a-SiO$_{2}$/a-HfO$_{2}$ heterostructure with a ternary oxide interlayer of 75 cation% Nd and 25 cation% Zr by ML-r2SCAN meta-GGA (remark: a learned potential made the glass; this method failed a lab check; the HfO2 is largely crystalline) => Vth change -0.464 V
a-SiO$_{2}$/a-HfO$_{2}$ heterostructure with a ternary oxide interlayer of 75 cation% Gd and 25 cation% Hg by ML-r2SCAN meta-GGA (remark: a learned potential made the glass; this method failed a lab check; the HfO2 is largely crystalline) => Vth change -0.687 V
a-SiO$_{2}$/a-HfO$_{2}$ heterostructure with a ternary oxide interlayer of 50 cation% Eu and 50 cation% Sm by ML-r2SCAN meta-GGA (remark: a learned potential made the glass; this method failed a lab check; the HfO2 is largely crystalline) => Vth change -0.466 V
amorphous SiO2/HfO2 with an oxide layer of 75% Na and 25% Tb by ML-r2SCAN meta-GGA (remark: a learned potential made the glass; this method failed a lab check; the HfO2 is largely crystalline) => Vth change -1.353 V
amorphous SiO2/HfO2 with an oxide layer of 75% Y and 25% Ge by ML-r2SCAN meta-GGA (remark: a learned potential made the glass; this method failed a lab check; the HfO2 is largely crystalline) => Vth change -0.306 V
amorphous SiO2/HfO2 with an oxide layer of Ce, at 3.6×10¹⁴ cations/cm² by ML-r2SCAN meta-GGA (remark: a learned potential made the glass; this method failed a lab check; the HfO2 is largely crystalline) => Vth change -0.486 V
a-SiO$_{2}$/a-HfO$_{2}$ heterostructure with a ternary oxide interlayer of 75 cation% La and 25 cation% Hg by ML-r2SCAN meta-GGA (remark: a learned potential made the glass; this method failed a lab check; the HfO2 is largely crystalline) => Vth change -0.783 V
a-SiO$_{2}$/a-HfO$_{2}$ heterostructure with a ternary oxide interlayer of 75 cation% Th and 25 cation% Ce by ML-r2SCAN meta-GGA (remark: a learned potential made the glass; this method failed a lab check; the HfO2 is largely crystalline) => Vth change -0.440 V
a-SiO$_{2}$/a-HfO$_{2}$ heterostructure with a ternary oxide interlayer of 50 cation% Rb and 50 cation% Ta by ML-r2SCAN meta-GGA (remark: a learned potential made the glass; this method failed a lab check; the HfO2 is largely crystalline) => Vth change -1.183 V
a-SiO$_{2}$/a-HfO$_{2}$ heterostructure with a ternary oxide interlayer of 50 cation% Lu and 50 cation% Sm by ML-r2SCAN meta-GGA (remark: a learned potential made the glass; this method failed a lab check; the HfO2 is largely crystalline) => Vth change -0.369 V
a-SiO$_{2}$/a-HfO$_{2}$ heterostructure with a ternary oxide interlayer of 50 cation% La and 50 cation% P by ML-r2SCAN meta-GGA (remark: a learned potential made the glass; this method failed a lab check; the HfO2 is largely crystalline) => Vth change -0.490 V
a-SiO$_{2}$/a-HfO$_{2}$ heterostructure with a ternary oxide interlayer of 50 cation% Ca and 50 cation% Hg by ML-r2SCAN meta-GGA (remark: a learned potential made the glass; this method failed a lab check; the HfO2 is largely crystalline) => Vth change -0.910 V
a-SiO$_{2}$/a-HfO$_{2}$ heterostructure with a ternary oxide interlayer of 50 cation% La and 50 cation% Sn by ML-r2SCAN meta-GGA (remark: a learned potential made the glass; this method failed a lab check; the HfO2 is largely crystalline) => Vth change -0.366 V
a-SiO$_{2}$/a-HfO$_{2}$ heterostructure with a ternary oxide interlayer of 50 cation% In and 50 cation% Rb by ML-r2SCAN meta-GGA (remark: a learned potential made the glass; this method failed a lab check; the HfO2 is largely crystalline) => Vth change -1.204 V
a-SiO$_{2}$/a-HfO$_{2}$ heterostructure with a ternary oxide interlayer of 75 cation% V and 25 cation% Sc by ML-r2SCAN meta-GGA (remark: a learned potential made the glass; this method failed a lab check; the HfO2 is largely crystalline) => Vth change -0.181 V
a-SiO$_{2}$/a-HfO$_{2}$ heterostructure with a ternary oxide interlayer of 75 cation% Ba and 25 cation% B by ML-r2SCAN meta-GGA (remark: a learned potential made the glass; this method failed a lab check; the HfO2 is largely crystalline) => Vth change -1.221 V
a-SiO$_{2}$/a-HfO$_{2}$ heterostructure with a ternary oxide interlayer of 75 cation% W and 25 cation% In by ML-r2SCAN meta-GGA (remark: a learned potential made the glass; this method failed a lab check; the HfO2 is largely crystalline) => Vth change -0.209 V
a-SiO$_{2}$/a-HfO$_{2}$ heterostructure with a ternary oxide interlayer of 75 cation% Lu and 25 cation% Eu by ML-r2SCAN meta-GGA (remark: a learned potential made the glass; this method failed a lab check; the HfO2 is largely crystalline) => Vth change -0.302 V
a-SiO$_{2}$/a-HfO$_{2}$ heterostructure with a ternary oxide interlayer of 75 cation% Nd and 25 cation% Ti by ML-r2SCAN meta-GGA (remark: a learned potential made the glass; this method failed a lab check; the HfO2 is largely crystalline) => Vth change -0.431 V
a-SiO$_{2}$/a-HfO$_{2}$ heterostructure with a ternary oxide interlayer of 75 cation% C and 25 cation% Ce by ML-r2SCAN meta-GGA (remark: a learned potential made the glass; this method failed a lab check; the HfO2 is largely crystalline) => Vth change -0.655 V
a-SiO$_{2}$/a-HfO$_{2}$ heterostructure with a ternary oxide interlayer of 50 cation% Mo and 50 cation% Pm by ML-r2SCAN meta-GGA (remark: a learned potential made the glass; this method failed a lab check; the HfO2 is largely crystalline) => Vth change -0.354 V
SiO$_{2}$/HfO$_{2}$ (amorphous, dipole layer: Nb oxide, cation dose: 10.9×10¹⁴/cm²) by ML-r2SCAN meta-GGA (remark: a learned potential made the glass; this method failed a lab check; the HfO2 is largely crystalline) => Vth change -0.238 V
a-SiO$_{2}$/a-HfO$_{2}$ heterostructure with a ternary oxide interlayer of 75 cation% Ac and 25 cation% P by ML-r2SCAN meta-GGA (remark: a learned potential made the glass; this method failed a lab check; the HfO2 is largely crystalline) => Vth change -0.564 V
a-SiO$_{2}$/a-HfO$_{2}$ heterostructure with a ternary oxide interlayer of 75 cation% Ta and 25 cation% Tl by ML-r2SCAN meta-GGA (remark: a learned potential made the glass; this method failed a lab check; the HfO2 is largely crystalline) => Vth change -0.452 V
amorphous SiO2/HfO2 with an oxide layer of 50% Bi and 50% Ta, at 3.6×10¹⁴ cations/cm² by ML-r2SCAN meta-GGA (remark: a learned potential made the glass; this method failed a lab check; the HfO2 is largely crystalline) => Vth change -0.465 V
a-SiO$_{2}$/a-HfO$_{2}$ heterostructure with a ternary oxide interlayer of 75 cation% Ge and 25 cation% Sr by ML-r2SCAN meta-GGA (remark: a learned potential made the glass; this method failed a lab check; the HfO2 is largely crystalline) => Vth change -0.407 V
amorphous SiO2/HfO2 with an oxide layer of 75% Ac and 25% Pb by ML-r2SCAN meta-GGA (remark: a learned potential made the glass; this method failed a lab check; the HfO2 is largely crystalline) => Vth change -0.758 V
amorphous SiO2/HfO2 with an oxide layer of 50% Eu and 50% Te by ML-r2SCAN meta-GGA (remark: a learned potential made the glass; this method failed a lab check; the HfO2 is largely crystalline) => Vth change -0.588 V
a-SiO$_{2}$/a-HfO$_{2}$ heterostructure with a ternary oxide interlayer of 75 cation% Ag and 25 cation% Y by ML-r2SCAN meta-GGA (remark: a learned potential made the glass; this method failed a lab check; the HfO2 is largely crystalline) => Vth change -0.892 V
amorphous SiO2/HfO2 with an oxide layer of 75% Be and 25% Rb by ML-r2SCAN meta-GGA (remark: a learned potential made the glass; this method failed a lab check; the HfO2 is largely crystalline) => Vth change -0.564 V
a-SiO$_{2}$/a-HfO$_{2}$ heterostructure with a ternary oxide interlayer of 75 cation% Ac and 25 cation% Zr by ML-r2SCAN meta-GGA (remark: a learned potential made the glass; this method failed a lab check; the HfO2 is largely crystalline) => Vth change -0.507 V
a-SiO$_{2}$/a-HfO$_{2}$ heterostructure with a ternary oxide interlayer of 75 cation% Tb and 25 cation% Ta by ML-r2SCAN meta-GGA (remark: a learned potential made the glass; this method failed a lab check; the HfO2 is largely crystalline) => Vth change -0.288 V